Migration of the cadmium interstitial in ZnCd3Te4 [P-43m, no. 215] (ion charge: 2, path: the easiest) was studied in ML-r2SCAN+rVV10 on a learned potential's paths, where its migration barrier equals 0.52 eV. Within ML-r2SCAN on a learned potential's paths, Sr migration by the interstitial mechanism in SrNi2Pt3 [P6/mmm] (path: the easiest) is found to have a migration barrier of 1.36 eV. Within ML-r2SCAN on a learned potential's paths, Sr migration by the vacancy mechanism in SrSnO3 [Pnma] (charge: 2, path: the easiest) is found to have a migration barrier of 3.56 eV. Ca migration by the vacancy mechanism in CaVO2 [P4/mmm] (charge: 2, path: the easiest) was studied in ML-HSE06 on a learned potential's paths, where its migration barrier equals 1.33 eV. Molybdenum vacancy diffusion in Hf4Zr2Ta3MoN [Pmmn, no. 59] (path: the easiest) was studied in ML-r2SCAN on a learned potential's paths, where its migration barrier equals 2.34 eV. Within ML-r2SCAN on a learned potential's paths, migration of the oxygen interstitial in Ti8C4O3 [R-3m, no. 166] (path: the easiest) is found to have a migration barrier of 2.15 eV. Co migration by the interstitial mechanism in NiCoGe [Pnma] (path: the easiest) was studied in ML-r2SCAN on a learned potential's paths, where its migration barrier equals 0.73 eV. Strontium vacancy diffusion in Sr5Nb4O15 [P-3m1, no. 164] (ion charge: 2, path: the easiest) was studied in ML-HSE06 on a learned potential's paths, where its migration barrier equals 0.68 eV. Within ML-HSE06 on a learned potential's paths, O migration by the vacancy mechanism in Na3LiNiSn4O12 [P2/m] (charge: -2, path: the easiest) is found to have a migration barrier of 1.05 eV. Aluminum vacancy diffusion in BAl3P4 [P-43m, no. 215] (ion charge: 3, path: the easiest) was studied in ML-HSE06 on a learned potential's paths, where its migration barrier equals 1.80 eV. Within ML-r2SCAN+rVV10 on a learned potential's paths, sulfur vacancy diffusion in YInS2 [R3m, no. 160] (ion charge: -2, path: the easiest) is found to have a migration barrier of 1.03 eV. Migration of the strontium interstitial in Sr6ZnHgS8 [P1, no. 1] (ion charge: 2, path: the easiest) was studied in ML-r2SCAN on a learned potential's paths, where its migration barrier equals 0.83 eV. Zinc vacancy diffusion in Zn2(TeO3)Cl2 [Pccn, no. 56] (ion charge: 2, path: the easiest) was studied in ML-HSE06 on a learned potential's paths, where its migration barrier equals 0.71 eV. Within ML-HSE06 on a learned potential's paths, sulfur vacancy diffusion in Y2S3 [Fddd, no. 70] (ion charge: -2, path: the easiest) is found to have a migration barrier of 1.59 eV. Within ML-r2SCAN on a learned potential's paths, oxygen vacancy diffusion in AgSc(SO4)2 [C2/m, no. 12] (ion charge: -2, path: the easiest) is found to have a migration barrier of 0.65 eV. Sulfur vacancy diffusion in YAs3S6 [P21/m, no. 11] (path: the easiest) was studied in ML-HSE06 on a learned potential's paths, where its migration barrier equals 0.82 eV. Nb migration by the vacancy mechanism in Zr2Nb4O3C3 [C2/c] (path: the easiest) was studied in ML-r2SCAN on a learned potential's paths, where its migration barrier equals 3.51 eV. Sr migration by the vacancy mechanism in SrNb2O6 [Pbam] (charge: 2, path: the easiest) was studied in ML-HSE06 on a learned potential's paths, where its migration barrier equals 3.04 eV. Within ML-HSE06 on a learned potential's paths, bismuth vacancy diffusion in BiGa3N4 [Cm, no. 8] (ion charge: 3, path: the easiest) is found to have a migration barrier of 1.25 eV. Within ML-r2SCAN on a learned potential's paths, migration of the copper interstitial in BaGa3Cu3S15 [I-42d, no. 122] (ion charge: 1, path: the easiest) is found to have a migration barrier of 0.38 eV. Migration of the aluminum interstitial in Fe2Al3Si [Fd-3m, no. 227] (path: the easiest) was studied in ML-r2SCAN on a learned potential's paths, where its migration barrier equals 1.02 eV. Ruthenium vacancy diffusion in HfRu [Pm-3m, no. 221] (path: the easiest) was studied in ML-r2SCAN on a learned potential's paths, where its migration barrier equals 3.99 eV. Lutetium vacancy diffusion in LuOsB2 [Pnma, no. 62] (path: the easiest) was studied in ML-r2SCAN on a learned potential's paths, where its migration barrier equals 2.91 eV. Within ML-r2SCAN+U on a learned potential's paths, S migration by the interstitial mechanism in BaNiS2 [Cmcm] (charge: -2, path: the easiest) is found to have a migration barrier of 0.76 eV. Within ML-r2SCAN+rVV10 on a learned potential's paths, migration of the sulfur interstitial in NbS [I41md, no. 109] (path: the easiest) is found to have a migration barrier of 0.77 eV. Within ML-r2SCAN on a learned potential's paths, aluminum vacancy diffusion in NaAlO2 [Fd-3m, no. 227] (ion charge: 2, path: the easiest) is found to have a migration barrier of 1.94 eV. S migration by the interstitial mechanism in Na3PuTi2S6 [C2/m] (path: the easiest) was studied in ML-HSE06 on a learned potential's paths, where its migration barrier equals 0.42 eV. Within ML-r2SCAN+rVV10 on a learned potential's paths, sulfur vacancy diffusion in ZnAlPS [Pmn21, no. 31] (ion charge: -2, path: the easiest) is found to have a migration barrier of 1.90 eV. Within ML-r2SCAN on a learned potential's paths, oxygen vacancy diffusion in GaTiO4 [P21/c, no. 14] (ion charge: -2, path: the easiest) is found to have a migration barrier of 0.93 eV. Migration of the rubidium interstitial in RbThSe2F [P21/m, no. 11] (ion charge: 1, path: the easiest) was studied in ML-r2SCAN+rVV10 on a learned potential's paths, where its migration barrier equals 0.22 eV. Europium vacancy diffusion in Eu2O3 [Ia-3, no. 206] (ion charge: 3, path: the easiest) was studied in ML-r2SCAN on a learned potential's paths, where its migration barrier equals 2.14 eV. Migration of the barium interstitial in Ba3CuTa2O9 [P63/mmc, no. 194] (ion charge: 2, path: the easiest) was studied in ML-r2SCAN on a learned potential's paths, where its migration barrier equals 0.93 eV.